At the ML-r²SCAN level, LiMg$_2$Ga$_2$AlTe$_5$ [Cmcm] shows a r2SCAN electronic dielectric constant of 8.1.
According to ML-RPBE, the (10-12) surface of V16Zn5Ga3C6 [P-6m2] has an O adsorption energy (RPBE) of -2.32 eV.
At the ML-HSE level, Tm(OH)$_2$Cl (10-1) [P2$_1$/m] (from the bulk band edges) (remark: 4f levels left out) shows an ionization potential of 7.63 eV.
At the ML-r2SCAN+rVV10 with HSE06 band edges level, cubic HfB$_{12}$ (110) deposited on cubic CaS (100) (remark: this method failed a lab check) shows a Φ$_{Bn}$ of 0.80 eV.
At the ML-r2SCAN+D3 level, amorphous Sb12S77Te11 (remark: a learned potential made the glass) shows an estimated band gap E$_g$ excluding band-tail states of 1.42 eV.
According to ML-r2SCAN+rVV10, a-Hf$_{25.8}$Y$_{9.1}$O$_{65.2}$ (remark: a learned potential made the glass) has an energy of formation from the elements of -3.77 eV/atom.
According to ML-r²SCAN, MgTa on amorphous Al2O3 with 7 O/nm² between them (remark: a learned potential made the glass; this method failed a lab check) has an effective work function of 3.32 eV.
According to ML-r2SCAN and r2SCAN+rVV10, rubidium peroxide [Immm] has a high-frequency relative permittivity of 2.58.
According to ML-r²SCAN, Sr2AlZnIn2Au4 [I4/mmm] has a formation energy per atom of -0.58 eV/atom.
At the ML-r2SCAN+rVV10 with HSE06 band edges level, single-layer α-In$_2$Se$_3$ (octahedral In down) in contact with VTe$_2$ (remark: this method failed a lab check) shows a Φ$_{Bn}$ of -0.16 eV.
At the ML-r²SCAN level, Cr8KAuO [C2/m] shows an estimated energy gap of 0.00 eV.
According to ML-HSE06 + SOC, the GeSn (Sn fraction 0.09375)/Si$_{0.6875}$Ge$_{0.1875}$Sn$_{0.125}$ heterojunction on a (110) Zn$_{0.0625}$Cd$_{0.9375}$S substrate (remark: this method failed a lab check) has a valence band step from Si$_{0.6875}$Ge$_{0.1875}$Sn$_{0.125}$ to Ge$_{0.90625}$Sn$_{0.09375}$ of 0.35 eV.